# Predictions of a model fitted to DFT for known or invented materials

With ML-DFT-r2SCAN, we obtain for Mn2Cu6SnGe3Se12 (space group P-1, triclinic) an E_f of -0.38 eV/atom.

With ML-r²SCAN+rVV10, we obtain for the neutral V_{Te} defect in Ge12Te3As2S15 (space group Pmn2_1, orthorhombic) (Te-rich) an E_form of 0.73 eV.